These calculated values have been blurred a little, so none is exact

3C-SiC, N on C's site next to a vacancy of Si
functional: approximate HSE06
remark: v_Si can rearrange into a lower defect
binding energy (positive if they attract) (Fermi level at mid-gap): 1.6 eV

ferroelectric orthorhombic HfO2, F at a site normally held by O and one Sc atom in place of a host Hf atom on neighbouring sites
functional: approximate HSE06
neutral complex dissociation energy: 5.56 eV